# Output of a DFT surrogate for materials that may not exist

ML-DD-RSH-CAM run on Ca₃V₃Ag₃Se₈O₄ (space group Pc, no. 7), Ag on the Ca site (Ag_Ca) (remark: further charges may be stable) finished: (0/-) charge transition level above the VBM = 0.23 eV
ML-r2SCAN run on a-HfO₂–largely disordered MgNi interface, with 7 O/nm² at the interface (remark: a learned potential made the glass) finished: unrelaxed interfacial separation energy per unit area = 3.96 J/m^2
ML-r2SCAN+rVV10 run on LaRh₂(100)/BaNb₂O₆(010) (remark: this method failed a lab check) finished: work of separation W_sep = 1.90 J/m^2
ML-r2SCAN run on GeSe2 (space group P6222), (11-20) surface finished: ionisation energy = 5.83 eV
ML-HSE06 + spin-orbit coupling run on InAs/In₀.₂₅Ga₀.₇₅P₀.₁₂₅Sb₀.₈₇₅ heterojunction on a (001) InP substrate (remark: this method failed a lab check) finished: CBM of In₀.₂₅Ga₀.₇₅P₀.₁₂₅Sb₀.₈₇₅ relative to InAs = 0.87 eV
ML-r2SCAN run on a-ZrO₂–BaGa interface (remark: a learned potential made the glass; this method failed a lab check) finished: effective work function = 3.53 eV
ML-r2SCAN+rVV10 with HSE06 band edges run on Ga(010) on Y2Si2O7(111) (thortveitite structure) finished: n-type barrier height = 2.40 eV
ML-r2SCAN run on amorphous SiO₂/HfO₂ with a dipole layer of Sc oxide (10.9×10¹⁴ cations/cm²) (remark: a learned potential made the glass; this method failed a lab check; the HfO2 is largely crystalline) finished: ΔVt = -0.118 V